According to ML-r²SCAN, AcMgIO<sub>6</sub> [C2] has an E<sub>form</sub> (SOC) of -2.01 eV/atom. At the ML-r²SCAN level, Hf<sub>9</sub>Sb<sub>2</sub>Ru<sub>12</sub>Au [R3m] shows an E<sub>form</sub> (SOC) of -0.70 eV/atom. At the ML-r²SCAN level, SnIr<sub>4</sub>In<sub>2</sub>Mn<sub>4</sub> [I-42m] shows an E<sub>form</sub> (SOC) of -0.28 eV/atom. According to ML-r²SCAN, Hf2BAu [P4mm] has an E<sub>form</sub> (SOC) of -0.58 eV/atom.